Estimates, from a fitted model

Columns: ML-estimated band gap [electron-volts]; ML-estimated formation enthalpy per atom [eV/at.]; ML-estimated Debye θ [kelvins]; ML-estimated Young modulus [GPa]; ML-estimated highest optical phonon frequency [cm⁻¹]
CuAuS4, 0.9 -0.12 270 63 440
ZrOCl, 1.4 -2.83 290 70 610
MgFeS$_{2}$, 1.5 -1.08 360 92 380
Nb$_{4}$RbN$_{7}$, 1.6 -0.95 430 191 870
Tl$_{3}$SbBr$_{6}$, 2.5 -0.80 110 18.4 160
MoNa$_{3}$BrO$_{4}$, 4.5 -2.09 290 42.6 890
orthorhombic TlAlCuO$_{4}$ (space group Pnma, #62), 1.8 -1.72 380 135 730
HgI$_{1.9}$Cl$_{0.1}$, 2.6 -0.35 92 16.4 210